Rough figures, taken from calculations and perturbed at random.

Estimated shift of the VBO and CBO (In₀.₅Ga₀.₅P − GaAs) for a substitutional Al impurity (Ga or In site) at the In₀.₅Ga₀.₅P/GaAs(001) interface (1.56×10¹⁴ cm⁻²) (approximate r2SCAN): about 0.0 eV.
As for MoTeS on SnSe2, the electron barrier from SnSe₂ into MoTeS with approximate r²SCAN+rVV10 with HSE06 band edges comes out at about 0.2 eV.
Next is vacancy-mediated Cu diffusion on the Ag sublattice in silver, where approximate r2SCAN puts the E_b(sol–vac) (attraction positive) at about 0.0 eV.
The approximate r2SCAN transition level ε(3-/5-) measured from the VBM for the complex formed by a C-for-Al substitution and interstitial O in sapphire (alumina) (remark: some electrons of C_Al–O_i(-5) may be the host's own; C_Al–O_i(-5) may not be converged) is 6.37 eV.
Q: What is the approximate r2SCAN binding energy (positive means attraction) for (Ca_{Hf}-Si_{Hf})[1+] formed from Ca_{Hf}[0] + Si_{Hf}[1+] for the complex formed by a Ca-for-Hf substitution and a Si-for-Hf substitution in m-hafnium oxide (remark: the host may rearrange around Ca_Hf–Si_Hf(+1); a lower state of Ca_Hf–Si_Hf(+1) may be missing; the host may rearrange around Ca_Hf(0))? A: about 1.4 eV.
Within approximate r2SCAN, the E_b(sol–vac) (attraction positive) for vacancy-mediated Ru diffusion on the Al sublattice in aluminum comes to -0.04 eV.
Question: For CdBr2 on HfS2 (remark: this method failed a lab check: barrier for holes), what is the hole barrier from HfS₂ into CdBr₂ in approximate r²SCAN+rVV10 with HSE06 band edges? Answer: 1.70 eV.
The value we adopt for the approximate r2SCAN energy of the lowest-lying structure found with net charge -2 and pair distance 3.96 Å, referenced to the closest pair of the complex formed by a N-for-S substitution and a Ta-for-W substitution in 2H-tungsten disulfide is about -0.1 eV.
For reference, the approximate PBE0 binding energy (positive means attraction) for (N_{O}-Si_{Ga})[2+] formed from N_{O}[1+] + Si_{Ga}[1+] for the complex formed by a N-for-O substitution and a Si-for-Ga substitution in beta-gallium oxide is about -1.17 eV.
Modelling N on C's site next to P on C's site in 4H-SiC (P63mc) with approximate HSE06, one finds that the transition level ε(1+/0) measured from the VBM is about 1.77 eV.
